Neural-network predictions:

According to ML-DFT (r2SCAN), Cu6HgFe2Sn3S12 (I-4) has a hole mass of 2.3 m_e.
At the ML-r²SCAN+U+rVV10 level, SrMn2Br6 (P-31m, no. 162) shows a hole mass of 4 m_e.
According to ML-r²SCAN+rVV10, RbLi3Ti2Ag4Se8 (C2, no. 5) has a hole mass of 0.9 m_e.
At the ML-r²SCAN+rVV10 level, Rb2PaPu2Se6 (P4/mmm, no. 123) shows a hole mass of 12 m_e.
At the ML-r²SCAN+rVV10 level, AgBi2InS5 (C2/m, no. 12) shows a hole mass of 0.7 m_e.
According to ML-r²SCAN+rVV10, C12H18Cl2Br2O2 (P-1, no. 2) has a hole mass of 7 m_e.
At the ML-r²SCAN+rVV10 level, C28H24Cl8O10Zn (P-1, no. 2) shows a hole mass of 12 m_e.
At the ML-DFT (r2SCAN) level, MgHfN2 (I41/amd, no. 141) shows a hole mass of 0.6 m_e.